* Y5GaSi3Ag3Pd12 in Pm, (210) surface: ML-r2SCAN specific surface energy 1.37 J/m^2
* Ag3Pt in P4/mmm, (102) surface: an ML model of the study of adsorption in HSE06 (starting from r2SCAN's structures) HSE06-calculated chlorine adsorption energy ΔE_Cl -0.70 eV